- NaWO₂(AsO₄) (Pna2₁, orthorhombic): ML-DFT-r2SCAN modulus of rigidity 43.3 GPa